Learned estimates of DFT results for known or invented materials (not first-principles results).

Calculations on Mg₅Al₄Ga₃Ni₁₈ (R3̄) with ML-DFT (r2SCAN) yield a logarithmic volume derivative of the magnetic moment of 4.09.
Calculations on Ba₂NiHfS₅ (Cmc2₁) with ML-DFT (r2SCAN) yield a logarithmic volume derivative of the magnetic moment of 0.20.
Calculations on TaRe (Pm3̄m) with ML-DFT (r2SCAN) yield a logarithmic volume derivative of the magnetic moment of 6.47.
With ML-r2SCAN+U, we obtain for SrVSiF₅ (C2/c) a logarithmic volume derivative of the magnetic moment of 0.02.